amorphous Sn61Zn26Ge13 oxide was studied in ML-DFT-r2SCAN (remark: a learned potential made the glass), where its static dielectric constant equals 13.9.
Ca3Pt2Ga9 (space group No. 71) was studied in ML-DFT-r2SCAN, where its phonon-limited resistivity at 300 K equals 27.6 μΩ cm.
A F self-interstitial (F_{i}) in Fr3AlF6 (space group No. 225) was studied in ML-r²SCAN with HSE06 band edges (remark: further charges may be stable), where its transition level above valence band (0/-1) equals 2.47 eV.
Er5(BO3)2F9 (space group No. 15) was studied in ML-DFT-r2SCAN, where its shear modulus equals 59 GPa.
TiAsTe4 (space group No. 8) was studied in ML-DFT-r2SCAN, where its shear modulus equals 12.3 GPa.
crystalline W3AlN4/amorphous Al2O3, with 4.5 O/nm² at the interface was studied in ML-DFT-r2SCAN (remark: a learned potential made the glass; this method failed a lab check), where its effective work function equals 4.66 eV.
A Si-for-Ga substitution (SiGa) in Ag2GaAlSe4 (space group No. 82) was studied in ML-DFT-HSE06 (remark: further charges may be stable), where its transition level above valence band (+1/0) equals 1.88 eV.
Within an ML model of a dielectric-dependent hybrid + SOC, CaTiO3/LaAlO3 on BiAlO3(001) (remark: this method failed a lab check) is found to have a hole barrier from the first layer into the second of 0.10 eV.